These calculated values have been blurred a little, so none is exact

Q: What does approximate HSE06 give for a single Li interstitial with Sr on the Hf sublattice as its nearest neighbour in monoclinic HfO2 [P21/c] (remark: the host may rearrange around Sr_Hf–Li_i(+1))?
A: The location of ε(+1/-1) above the valence band edge is 0.97 eV.

Task: estimate the approximate r2SCAN result for Co(i)^0 in GaP [F-43m] (zinc-blende, unpaired electrons: 1) (remark: The search reached its limit of time before it had tried every likely hop, so a lower path is likelier than usual).
Answer: migration barrier (in all three dimensions) 0.72 eV

Task: estimate the approximate HSE06 result for a nearest-neighbor pair of a missing zirconium atom and titanium substituting for zirconium in monoclinic ZrO2 (remark: some electrons of Ti_Zr–v_Zr(-5) may be the host's own; Ti_Zr–v_Zr(-5) may not be converged; Ti_Zr–v_Zr can rearrange into a lower defect; v_Zr can rearrange into a lower defect).
Answer: binding energy (positive if they attract) (Ti_Zr(-1) + v_Zr(-4) → Ti_Zr–v_Zr(-5)) -0.12 eV

Q: What does approximate HSE06 give for a nearest-neighbor pair of a vacant boron site and beryllium at a boron site in zinc-blende BN (remark: Be_B–v_B can rearrange into a lower defect)?
A: The ε(-1/-2) − E_V is 2.81 eV.

Q: What does approximate HSE06 give for a vacancy on the In sublattice adjacent to the Si-on-In substitution in zinc-blende InP (remark: Si_In–v_In can rearrange into a lower defect; v_In can rearrange into a lower defect)?
A: The binding energy of the complex formed via Si_In(+1) + v_In(-2) → Si_In–v_In(-1) is 0.88 eV.

Task: estimate the approximate HSE06 result for Hf on interstitial sites with charge +1 in diamond (unpaired electrons: 1) (remark: In r2SCAN a form with the displaced host atom further from the guest, or the host further rearranged, lies up to 1.2 eV below the lowest compact form).
Answer: migration barrier (in all three dimensions) 2.44 eV

Q: What does approximate HSE06 give for a Mg_Si substitution beside Ga replacing a Si atom in 4H-SiC?
A: The Fermi-level-dependent binding energy at mid-gap is -0.6 eV.

Task: estimate the approximate HSE06 result for an empty O lattice site and substitutional N on the O site side by side in θ-Al2O3.
Answer: energy gain upon N_O(-1) + v_O(+2) → N_O–v_O(+1) 1.31 eV

Q: What does approximate r2SCAN give for the +1 state of interstitially diffusing Na in La2O3 [P-3m1] (hexagonal)?
A: The migration barrier (within the (0 0 1) plane) is 1.67 eV.

Q: What does approximate HSE06 give for the C_As-Ga_As complex in zinc-blende GaAs?
A: The position of the -2/-3 level above the VBM is 0.88 eV.

Task: estimate the approximate HSE06 result for an extra Fe atom between lattice sites adjacent to In substituting for Si in diamond cubic Si.
Answer: binding energy when E_F lies at mid-gap 0.76 eV

Q: What does approximate HSE06 give for a single Zr atom replacing Al directly beside interstitial H in wurtzite AlN [P63mc] (remark: at or just beyond a band edge in HSE06)?
A: The -1/-2 charge-state transition energy above the VBM is 5.86 eV.

Q: What does approximate HSE06 give for substitutional phosphorus on the nitrogen sublattice beside aluminum replacing a gallium atom in hexagonal GaN?
A: The +1/0 level relative to the VBM is 0.44 eV.

Task: estimate the approximate HSE06 result for Se on S's site next to interstitial H in bulk 2H-MoS2.
Answer: binding energy (attraction positive) for Se_S(0) + H_i(-1) → Se_S–H_i(-1) -0.3 eV

Task: estimate the approximate HSE06 result for the V_S-H_i pair in bulk 2H-WS2.
Answer: complex binding energy for total charge -1 2.78 eV

Q: What does approximate HSE06 give for a W vacancy in bulk 2H-WSe2?
A: The transition level above valence band (0/-1) is 0.51 eV.